Estimates, from a fitted model

# ML-estimated heat of formation [eV/atom]; ML-estimated bulk modulus [gigapascals]
MgO0.9Se0.1 is -2.94, 142
Mn4Sb3 is -0.17, 43.2
Cu12Te4Se13 is -0.16, 49.1
RbYbCl4 (space group P-6, No. 174) is -2.50, 20.5
HfIr is -0.98, 213
PH5 is 0.05, 3.63
CaY2I8 is -1.64, 13.1
Mg3SiB2C2 is -0.20, 114
lutetium monoxide is -3.09, 168
ErV6Ge6 is -0.44, 152
Ca2CdGa4O9 is -2.42, 107
LuPt is -1.18, 132
HfMoO5 is -2.71, 62
NiP5 is -0.25, 97
Ti0.94Sr0.06O2 is -3.29, 177
Ho6WC6O24 is -2.68, 123
nickel stannate (space group R-3c, No. 167) is -1.67, 188
LaCu is -0.15, 47.5
Cs0.9Rb0.1H is -0.29, 8.4
RbHoFe2O5 is -2.39, 120
Sm2V3BiO12 is -2.74, 117
TmTaO4 (space group Fm-3m) is -3.57, 170
Zr2N is -1.41, 164
LuTcI3Cl4 is -1.23, 14.1